A fitted model's guesses for possibly hypothetical materials

Within ML-r²SCAN, CaTi(BO3)2 in R-3 is found to have a dimensionless Fröhlich hole–phonon coupling constant of 4.
YScO3 in C2/c was studied in ML-r²SCAN, where its dimensionless Fröhlich hole–phonon coupling constant equals 5.
SrRuIrO6 in P312 was studied in ML-r2SCAN+U, where its dimensionless Fröhlich hole–phonon coupling constant equals 2.2.
TlYSe2 in R-3m was studied in ML-r2SCAN+rVV10 and r2SCAN, where its dimensionless Fröhlich hole–phonon coupling constant equals 1.2.
Within ML-r²SCAN, BiGa7Nb8O32 in Cm is found to have a dimensionless Fröhlich hole–phonon coupling constant of 5.
Within ML-r²SCAN, Ag2BeSnS4 in I-42m is found to have a dimensionless Fröhlich hole–phonon coupling constant of 0.8.
Within ML-r2SCAN+rVV10 and r2SCAN, Rb2NpSnTe4 in P2/m is found to have a dimensionless Fröhlich hole–phonon coupling constant of 1.7.
Within ML-r²SCAN, LaAc3S6 in P21/m is found to have a dimensionless Fröhlich hole–phonon coupling constant of 2.3.